{"formula": "Ge0.875Sn0.125–Si0.625Ge0.375 heterointerface on Si(001)", "xc": "ML-HSE06 with spin–orbit coupling", "remark": "this method failed a lab check", "Ev(Ge0.875Sn0.125) - Ev(Si0.625Ge0.375) [eV]": 0.92}
{"formula": "MnSn", "sg": "P6/mmm", "xc": "ML-PBEsol", "ρ(300 K) [μΩ·cm]": 50}
{"formula": "Ga2AgNaO4", "sg": "P-1", "xc": "ML-r2SCAN+D4", "ΔHf [eV/atom]": -1.73}
{"formula": "As38Se29S27Si6 glass", "xc": "an ML model of a learned potential", "mass per unit volume [g cm⁻³]": 3.48}
{"formula": "RuSiO6", "sg": "P2_1/c", "case": "v_O migration, ion charge: -2, path: the easiest", "xc": "ML-r2SCAN on a learned potential's paths", "Em [eV]": 1.00}
{"formula": "crystalline NiHfN2 on amorphous HfO2 with 7 O/nm² between them", "xc": "ML-r2SCAN", "remark": "a learned potential made the glass; this method failed a lab check", "Φm,eff [eV]": 4.61}
{"formula": "RhFe3Ti4", "sg": "R-3m", "case": "(02-21) facet", "xc": "ML-r2SCAN", "work function φ [eV]": 3.73}
{"formula": "2L-Ta2CSe2", "xc": "ML-r2SCAN+rVV10", "remark": "this method failed a lab check", "separation work [J/m2]": 0.382}
{"formula": "amorphous Ge29Sb21Ga22S28", "xc": "ML-r2SCAN+rVV10", "remark": "a learned potential made the glass", "Young's modulus of elasticity [GPa]": 54}
{"formula": "Sr3GeO4", "sg": "Pa-3", "xc": "ML-r2SCAN", "estimated electronic band gap [eV]": 2.79}
{"formula": "PtPd2Ga2", "sg": "Immm", "xc": "ML-r2SCAN", "modulus of rigidity [GPa]": 45.9}
{"formula": "SnAs2S2", "sg": "R-3m", "xc": "ML-rev-vdW-DF2", "ΔHf [eV/atom]": -0.20}